Estimates, from a fitted model

# ML-estimated bulk modulus K [GPa]; ML-estimated mean atomic volume [Å³]
Cu1.6Mg0.4V2O7 70 12.60
HoY2O4 144 14.79
trigonal YbZn2Bi2 (P-3m1) 45.7 27.3
AlCa2Ni6Re 130 14.73
ZrLaPd 73 24.4
La6Be2Pb3O6 73 21.3
Fe2.115Sc0.705Al0.05O4 179 10.90
SrFe2Sb2 53 22.6
LaAl0.6Zn0.4O3 166 11.54
CePdTi2 87 20.2
Tm4ZnIr4O15 189 11.80
NbTe1.773Al0.197 66 26.2
MgOSeY 88 17.23
CaBaAsF 43.6 25.8
Li3InSiAs4O11 44.2 13.49
PrO0.88Zn1.12 90 18.04
Ba3Rh7O15 135 13.08
MnRhCoFe 166 12.87
Sr2CuReO6 133 12.68
La2AlZn9 74 18.74
Mn2ZrSb2 65 20.3
strontium hexafluorozirconate (SrZrF6) 40.7 16.00
GaCd0.5I0.5 29.6 27.5
Rb2ZnBi2Te5 20.4 36.0